Neural-network predictions for known or invented materials (not first-principles results)

At the ML-r²SCAN+rVV10 level, the (105) surface of Sr2PbTe3 (Immm) shows an ionization energy of 4.79 eV.